Surrogate-model predictions

| Formula | Theory | Remark | Interface separation energy [J/m^2] |
|---|---|---|---|
| P21/c Pd7Se2(100) on P42/mnm RuO2(101) | ML-estimated r²SCAN+rVV10 | - | 1.59 |
| Pnma CaSnO3 (100)/F-43m InSb (110) | ML-estimated r²SCAN+rVV10 | - | 0.79 |
| P63/mmc Re (0001)/Cmme Pb2OClF (010) | ML-estimated r²SCAN+rVV10 | this method failed a lab check: work of separation | 0.69 |
| I-42d CuGaS2 (110)/Fm-3m Rb2S (110) | ML-estimated r²SCAN+rVV10 | - | 0.85 |
| Pbca PdSe2(001) on F-43m TiNiSn(100) | ML-estimated r²SCAN+rVV10 | - | 1.86 |
| Pm-3m BaMoO3 (100)/C2/m Ni3Sn4 (001) | ML-estimated r²SCAN+rVV10 | - | 1.75 |
| I4/mcm Zr2Ni (110)/Pm-3m TbHg (100) | ML-estimated r²SCAN+rVV10 | - | 3.12 |
| F-43m InAs (110)/Fm-3m Li2Se (110) | ML-estimated r²SCAN+rVV10 | - | 0.99 |
| F-43m GaAs (110)/I4/m Ba2CaWO6 (112) | ML-estimated r²SCAN+rVV10 | - | 0.95 |
| F-43m HfPdSn(100) on I41/amd ZrSiO4(100) | ML-estimated r²SCAN+rVV10 | - | 1.36 |
| Pnma Ca2Si (001)/Fddd RuGa2 (111) | ML-estimated r²SCAN+rVV10 | - | 1.82 |
| F-43m TiPtSn (100)/Pca21 PtGeSe (010) | ML-estimated r²SCAN+rVV10 | - | 2.1 |
| P-3m1 Ge2As2Te5(0001) on Cmm2 V2MoO8(010) | ML-estimated r²SCAN+rVV10 | - | 0.42 |
| P4/mmm FeNi (001)/Ibam SiSe2 (110) | ML-estimated r²SCAN+rVV10 | this method failed a lab check: work of separation | 0.7 |
| P63/mmc ScTe (10-10)/P63/mcm Hf5Ge3 (0001) | ML-estimated r²SCAN+rVV10 | - | 1.43 |
| I41/amd YPO4 (110)/P42/mnm TiO2 (110) | ML-estimated r²SCAN+rVV10 | - | 0.32 |
| Fm-3m ScB12 (111)/P6/mmm YCu5 (0001) | ML-estimated r²SCAN+rVV10 | - | 5.3 |
| Pm-3m VRh3 (110)/Ia-3 Y2O3 (110) | ML-estimated r²SCAN+rVV10 | this method failed a lab check: work of separation | 2.6 |
| Fd-3m TiW(100) [bcc (100)] on P42/mnm CoGa3(100) | ML-estimated r²SCAN+rVV10 | - | 3.95 |
| R-3m BaTiF6 (11-20)/R-3m RbLaSe2 (10-14) | ML-estimated r²SCAN+rVV10 | - | 0.3 |
| Fd-3m YRh2 (110)/Pnma Ni2Ge (100) | ML-estimated r²SCAN+rVV10 | - | 3.35 |
| P63/mmc Zn (0001)/Pbcn Mo2C (010) | ML-estimated r²SCAN+rVV10 | - | 3.14 |
| P63mc InN (11-20)/Fm-3m HgF2 (110) | ML-estimated r²SCAN+rVV10 | - | 1.88 |
| I4/mcm Hf2Si (101)/P-62m Pd2Ge (10-10) | ML-estimated r²SCAN+rVV10 | - | 3.89 |